Surrogate-model predictions

film of LaNi2(100) on hexagonal carbon(0001); ML-r2SCAN+rVV10; work of separation W_sep 0.97 J/m^2
film of tetragonal yttrium disilicide (103) on BiCuS2(001); ML-r2SCAN+rVV10 (remark: this method failed a lab check: work of separation); work of separation W_sep 1.02 J/m^2
P42/mnm V8N(100) on P-3m1 Co2AlSi2(11-20); ML-r2SCAN+rVV10; work of separation W_sep 4.58 J/m^2
film of bismuth oxytelluride (103) on cesium auride (110); ML-r2SCAN+rVV10; work of separation W_sep 0.61 J/m^2
film of Co2Al9(001) on ScPd3(100); ML-r2SCAN+rVV10; work of separation W_sep 5.09 J/m^2
R-3m BaSiF6(11-20) on P-1 In4Sn3O12(001); ML-r2SCAN+rVV10; work of separation W_sep 0.41 J/m^2
Fm-3m Cu(111) on P63/mcm Ti5Si3(10-10); ML-r2SCAN+rVV10; work of separation W_sep 3.51 J/m^2
Pm-3m NbRh3(110) on I-4 Zr3Te(100); ML-r2SCAN+rVV10; work of separation W_sep 4.31 J/m^2
film of Pt2Ge(11-21) on discandium carbide (0001); ML-r2SCAN+rVV10; work of separation W_sep 4.08 J/m^2
P6/mmm SrAg5(10-10) on Pnma GeS(100); ML-r2SCAN+rVV10 (remark: this method failed a lab check: work of separation); work of separation W_sep 0.95 J/m^2
film of hafnium(0001) on molybdenum(100); ML-r2SCAN+rVV10; work of separation W_sep 4.96 J/m^2
I4/mmm TiGa3(101) on Imma BaAg2(011); ML-r2SCAN+rVV10; work of separation W_sep 1.62 J/m^2
film of dysprosium(10-10) on Co2FeAl(110); ML-r2SCAN+rVV10; work of separation W_sep 3.08 J/m^2
film of barium hydride (001) on holmium nitride (100); ML-r2SCAN+rVV10; work of separation W_sep 0.76 J/m^2
Pm-3m YZn(110) on F-43m InP(110); ML-r2SCAN+rVV10 (remark: this method failed a lab check: work of separation); work of separation W_sep 1.9 J/m^2
Pm-3m Ni3Ge(110) on Pm-3n W(110); ML-r2SCAN+rVV10; work of separation W_sep 5.73 J/m^2
I4/m Ti5Te4(110) on R-3c IrF3(10-14); ML-r2SCAN+rVV10 (remark: this method failed a lab check: work of separation); work of separation W_sep 2.24 J/m^2
film of Mo3Ga(110) on gold(100); ML-r2SCAN+rVV10; work of separation W_sep 3.61 J/m^2
film of cesium(100) on discandium carbide (0001); ML-r2SCAN+rVV10; work of separation W_sep 0.64 J/m^2
film of Ba3Nb2O8(01-12) on lithium bromide (100); ML-r2SCAN+rVV10; work of separation W_sep 0.59 J/m^2
film of erbium(0001) on ytterbium(110); ML-r2SCAN+rVV10; work of separation W_sep 1.87 J/m^2
P63/mmc Zr3Al3C5(0001) on P2/c LuTaO4(010); ML-r2SCAN+rVV10 (remark: this method failed a lab check: work of separation); work of separation W_sep 1.66 J/m^2
film of gold(100) on lead fluoride (110); ML-r2SCAN+rVV10 (remark: this method failed a lab check: work of separation); work of separation W_sep 0.54 J/m^2
film of AuSn(10-10) on TiW(100) [bcc (100)]; ML-r2SCAN+rVV10; work of separation W_sep 3.05 J/m^2